A fitted model's guesses.

When calcium chromite (Cmcm) is calculated with ML-r2SCAN+U (remark: without LO-TO splitting), the highest zone-center phonon frequency is 690 cm⁻¹.
When amorphous SiO$_2$-SrO-B$_2$O$_3$-Al$_2$O$_3$ (26.1 mol% SrO, 11.4 mol% B$_2$O$_3$ and 2.3 mol% Al$_2$O$_3$, balance SiO$_2$) is calculated with ML-r2SCAN+rVV10 (remark: a learned potential made the glass), the Young's modulus is 55 GPa.
When Y2HPO2 (R-3m) is calculated with ML-r2SCAN, the bulk modulus is 105 GPa.
We ran ML-r2SCAN+rVV10 on P42/mnm ZnSb2O6(100) on P4/nmm LaOF(001) (remark: this method failed a lab check) and found that its work of separation is 1.82 J/m².
We ran ML-r2SCAN+rVV10 with HSE06 band edges on monolayer ZrSe2 on Ag(100) (remark: this method failed a lab check) and found that its electron barrier is 0.23 eV.
We ran ML-HSE06 on gallium(I) fluoride (Pnma) and found that its predicted band gap is 0.28 eV.
When Ba(110) on TiN(001) (rock salt structure) is calculated with ML-r2SCAN+rVV10 (remark: this method failed a lab check), the work of separation is 0.99 J/m².
When the Na2Te (110)/Sr3SiO (100) interface is calculated with ML-r2SCAN+rVV10 (remark: this method failed a lab check), the work of separation is 0.73 J/m².
We ran ML-r2SCAN on the (101) surface of Sr4RhGe (C2/c) and found that its work function is 2.54 eV.
We ran ML-r2SCAN on Mn4Si3 (Pnma) (remark: without LO-TO splitting) and found that its highest zone-center phonon frequency is 459 cm⁻¹.
When YRu2CBi (Cmcm) is calculated with ML-r2SCAN, the predicted band gap is 0.00 eV.
We ran ML-r2SCAN on Sr6PbTa4O18 (R-3m) and found that its electronic permittivity by r2SCAN is 4.36.
We ran ML-r2SCAN+rVV10 with HSE06 band edges on an Ir2P (111)/FeBO3 (0001) stack (remark: this method failed a lab check) and found that its electron barrier is 1.11 eV.
When La-terminated X1 oxyorthosilicate-structured La2SiO5 (010) with a Ce (001) overlayer is calculated with ML-r2SCAN+rVV10 (remark: this method failed a lab check), the work of separation is 1.33 J/m².
We ran ML-r2SCAN with HSE06 band edges on substitutional Si on the Al site in chalcopyrite Ga0.5Al0.5P (in the growth regime where the defect forms most readily) (remark: further charges may be stable) and found that its formation energy with Fermi level in mid gap is 0.01 eV.
When CuNi2SeO2 (F-43m) is calculated with ML-r2SCAN+U+rVV10, the bulk modulus is 135 GPa.
We ran ML-r2SCAN+rVV10 on the Sc2Si2O7 (010)/Na2Se (110) interface, coincidence cell 3 (remark: this method failed a lab check) and found that its work of separation is 1.05 J/m².
When a-(SiO2)0.516(MgO)0.385(Ta2O5)0.055(Al2O3)0.044 is calculated with ML-r2SCAN (remark: a learned potential made the glass), the predicted gap with tail states is 4.18 eV.
We ran ML-r2SCAN on Sc5Ag4Al (P4/mmm) and found that its plasma frequency is 4.11 eV.
We ran ML-r2SCAN on the (110) surface of Ca8SnSb4 (Fd-3m) and found that its adsorption energy of H by r2SCAN is -0.49 eV.
When the Si0.09375Ge0.90625/In0.0625Al0.9375P0.5625Sb0.4375 heterojunction, (110) orientation, at the in-plane lattice constant of GaAs is calculated with ML-HSE06 with spin–orbit coupling (remark: this method failed a lab check), the hole barrier from the first layer into the second is 0.59 eV.
When Sc2CdSe4 (Pnma) is calculated with ML-r2SCAN+rVV10, the shear modulus is 25.5 GPa.
When W on Sb's site in CaSb2O6 (P-31m) is calculated with ML-r2SCAN with HSE06 band edges (remark: further charges may be stable), the transition level above valence band (+1/0) is 3.63 eV.
We ran an ML model of a dielectric-dependent hybrid with spin–orbit coupling on the BaHf0.75Sn0.25O3/PbZr0.5Hf0.5O3 heterojunction, (001) orientation, at the in-plane lattice constant of SrZrO3 (remark: this method failed a lab check) and found that its hole barrier from the first layer into the second is -1.17 eV.